Estimated by a model fitted to DFT

ZrTe3 (001) on a TaSe3 (001) substrate / ML-r²SCAN+rVV10 / interface separation energy 0.28 J m-2
LaZn5 (0001) on a Si (100) substrate / ML-r²SCAN+rVV10 (remark: this method failed a lab check: work of separation) / interface separation energy 2.26 J m-2